ML-r2SCAN+U+rVV10 shifted to the HSE06 gap predicts that RbHgSbCl6 (space group P312) has a linear absorption coefficient (direct transitions, 589 nm) of 0.0 per μm.

ML-r2SCAN shifted to the HSE06 gap predicts that Cu4Zr7Se16 (space group R3c) has a linear absorption coefficient (direct transitions, 589 nm) of 24.7 per μm.

ML-r2SCAN+rVV10 shifted to the HSE06 gap predicts that K2LiCdCl5 (space group Cmc21) has a linear absorption coefficient (direct transitions, 589 nm) of 0.0 per μm.

ML-r2SCAN+rVV10 shifted to the HSE06 gap predicts that N18H30F2O2P2 (space group P-1) has a linear absorption coefficient (direct transitions, 589 nm) of 0.0 per μm.

ML-r2SCAN shifted to the HSE06 gap predicts that K3Sb(O2)4 (space group I-42m) has a linear absorption coefficient (direct transitions, 589 nm) of 0.0 per μm.

ML-r2SCAN+U shifted to the HSE06 gap predicts that ScPtSbO6 (space group P-31c) has a linear absorption coefficient (direct transitions, 589 nm) of 0.0 per μm.

ML-r2SCAN+rVV10 shifted to the HSE06 gap predicts that C7H11FN2Se2W (space group P-1) has a linear absorption coefficient (direct transitions, 589 nm) of 0.0 per μm.

ML-r2SCAN+rVV10 shifted to the HSE06 gap gives SrAl4Se7 (space group Pmn21) a linear absorption coefficient (direct transitions, 589 nm) of 0.0 per μm.